Calculated results with some random noise added

[approximate HSE06] monoclinic ZrO2, one F atom in place of a host O atom and Hf at a site normally held by Zr side by side: neutral binding energy = 0.4 eV
[approximate HSE06] rutile GeO2, Al_Ge-Ga_Ge complex: binding energy for Al_Ge(0) + Ga_Ge(-1) → Al_Ge–Ga_Ge(-1) = 0.52 eV
[approximate hybrid DFT (HSE06)] 4H-SiC (space group P63mc), phosphorus substituting for carbon complexed with vanadium substituting for silicon: association energy (positive if bound) for Fermi level in the middle of the gap = 0.76 eV
[approximate HSE06] silicon, Al on Si's site next to Se on Si's site: binding energy (positive if they attract) (Fermi level at mid-gap) = 1.4 eV
[approximate HSE06] diamond, nearest-neighbour configuration of the S-on-C substitution and substitutional P on the C site: binding energy (positive if they attract) (P_C(+1) + S_C(0) → P_C–S_C(+1)) = -0.08 eV
[approximate HSE06] α-quartz SiO2, vacant O site in the first coordination shell of substitutional Hf on the Si site: binding energy (positive if they attract) (between neutral defects) = 0.11 eV
[approximate HSE06] beta-Ga2O3, aluminum at a gallium site paired with a lithium atom occupying a gallium site: fixed-charge binding energy for Al_Ga(0) + Li_Ga(+1) → Al_Ga–Li_Ga(+1) = 0.02 eV
[approximate HSE06] monoclinic HfO2, extra, interstitial H atom beside Sn replacing a Hf atom: binding energy associated with Sn_Hf(-2) + H_i(-1) → Sn_Hf–H_i(-3) = -0.38 eV
[approximate HSE06] h-BN, Be on B's site next to Si on B's site (remark: Be_B–Si_B(-2) may not be converged): energy gain upon Be_B(-1) + Si_B(-1) → Be_B–Si_B(-2) = 0.3 eV
[approximate HSE06] alpha-Al2O3, aluminum vacancy beside nitrogen at an oxygen site (remark: N_O–v_Al(+2) can rearrange into a lower defect; N_O–v_Al can rearrange into a lower defect; v_Al can rearrange into a lower defect): defect-pair binding energy for N_O(+2) + v_Al(0) → N_O–v_Al(+2) = 5.13 eV
[approximate HSE06] HfZrO4 (space group Pc), substitutional Al on the Hf site paired with substitutional Sr on the Hf site at nearest-neighbour distance, an ordered alloy: energy released by the reaction Al_Hf(-1) + Sr_Hf(-2) → Al_Hf–Sr_Hf(-3) = -0.29 eV
[approximate HSE06] InGaZnO4 (space group P2/m), vacant In site with Sn at a site normally held by In as its nearest neighbour, an ordered alloy: energy gain upon Sn_In(+1) + v_In(-3) → Sn_In–v_In(-2) = 1.45 eV
[approximate HSE06] hexagonal La2O3, vacancy of La next to a vacancy of O (remark: v_La–v_O(-5) may not be converged): binding energy (positive if they attract) (Fermi level at the conduction band's bottom) = -0.34 eV
[approximate HSE06] bixbyite In2O3 (space group Ia-3), complex of Sn at an In site and Sn at an In site: neutral-state association energy = -0.38 eV
[approximate HSE06] zinc-blende CdTe, P on Te's site next to P on Te's site: binding energy for E_F pinned at the conduction band's bottom = -0.36 eV
[approximate HSE06] diamond-cubic Ge (space group Fd-3m), first-neighbour pair formed by C on the Ge sublattice and N on the Ge sublattice: energy lowering upon pairing, C_Ge(0) + N_Ge(-1) + e⁻ → C_Ge–N_Ge(-2) = 0.95 eV